Estimated by a model fitted to DFT

silicon carbide (P6_3mc), vanadium interstitial migration, 4H, q=+1
functional: ML-HSE06
migration barrier: 3.2 eV

monoclinic hafnium dioxide, Re at the Hf position adjacent to S at the O position (Re_Hf–S_O)
functional: estimated HSE06
remark: shallow levels aren't counted
(2-/3-) charge transition level above the VBM: 5.57 eV

cassiterite (stannic oxide), N at the O position adjacent to Sr at the Sn position (N_O–Sr_Sn)
functional: ML-predicted HSE06
E_bind (N_O^{••} + Sr_Sn^{×} -> (N_O–Sr_Sn)^{••}, energy cost of separating the pair): 3.62 eV

Sc2O3 (Ia-3), Y migration by the interstitial mechanism, bixbyite, charge +3
functional: surrogate r2SCAN
migration barrier: 2.13 eV